Surrogate-model predictions (not calculations).

[ML-r2SCAN+rVV10] rock salt-structured ZrC (110)–Cu3Au (111) interface (remark: this method failed a lab check): reversible work per unit area to separate the interface into two free surfaces = 3.2 J/m²
[ML-r2SCAN with hybrid band edges] a-Al2O3/In2AsP heterojunction (remark: a learned potential made the glass; this method failed a lab check): electron barrier height = 3.2 eV
[ML-HSE06 with spin–orbit coupling] InxAl1−xAs (x = 0.9375)/GaAs0.5625P0.3125Sb0.125 heterojunction, strained to In0.9375Ga0.0625As (001) (remark: this method failed a lab check): valence band lineup (In0.9375Al0.0625As measured from GaAs0.5625P0.3125Sb0.125) = -0.4 eV
[ML-r2SCAN+rVV10] monolayer PbI2 on Cu(110): energy per unit area to separate the interface into unrelaxed slabs = 0.5 J/m²
[ML-r2SCAN] a-Si20.3B12.2Sr4.4O63.2 (remark: a learned potential made the glass): ε_s = 5.0
[ML-r2SCAN+rVV10] SrBi2O4 (R-3m) (remark: without LO-TO splitting): highest optical phonon frequency at Γ = 672 cm-1
[ML-r2SCAN] a-Ti0.6Ba0.4O1.6 (remark: a learned potential made the glass): ε_s = 18
[ML-r2SCAN] CsPbBi (P212121): electron band mass = 0.6 m0
[ML-r2SCAN] rhombohedral Sr2Zn6Ge3 (#148) (remark: without LO-TO splitting): highest optical phonon frequency at Γ = 225 cm-1
[ML-r2SCAN] orthorhombic Hf2Si (#62), (100) surface plane: DFT-r2SCAN adsorption energy of atomic oxygen = -3.5 eV
[ML-r2SCAN] triclinic Mg2Pd3Zn6 (#2): K_0 = 103 GPa
[ML-r2SCAN with hybrid band edges] amorphous Lu0.9Al0.1O1.5 on monolayer MoS2 (remark: a learned potential made the glass; this method failed a lab check): electron barrier height = 3.2 eV
[ML-r2SCAN with HSE06 band edges] Li6NCl3 (Ibca), Pm on Li's site (remark: further charges may be stable; 4f levels left out): transition level ε(0/1-) measured from the VBM = 3.5 eV
[ML-r2SCAN] a-Si0.49Y0.41Ta0.1O1.845 (remark: a learned potential made the glass): E_form = -3.3 eV/atom
[ML-r2SCAN with hybrid band edges] a-Ga0.6Sn0.4O1.7/GaN heterojunction (remark: a learned potential made the glass; this method failed a lab check): electron barrier height = -0.7 eV
[ML-HSE06 with spin–orbit coupling] GaAs1−xSbx (x = 0.0625)/Al0.125Ga0.875As0.8125Sb0.1875 heterojunction, strained to GaAs (110) (remark: this method failed a lab check): valence band lineup (GaAs0.9375Sb0.0625 measured from Al0.125Ga0.875As0.8125Sb0.1875) = -0.1 eV